Surrogate-model predictions

TaS2(0001) grown on InP(110) was studied in ML-predicted r2SCAN+rVV10 (remark: this method failed a lab check: work of separation), where its W_sep equals 0.5 J/m2.
Ti3Al(10-10) grown on MgTi2O5(001) was studied in ML-predicted r2SCAN+rVV10 (remark: this method failed a lab check: work of separation), where its W_sep equals 3.4 J/m2.